{"compound": "Sr4SiZn3", "space_group": "Pmm2", "method": "ML-r²SCAN", "optical absorption per unit volume of a small spherical particle in water between 700 and 1350 nm [μm²/μm³]": 8.5}
{"compound": "trigonal ScLa2P3", "space_group": "P-3m1, trigonal", "method": "ML-r²SCAN", "interband imaginary permittivity ε″ at 1 eV": 10}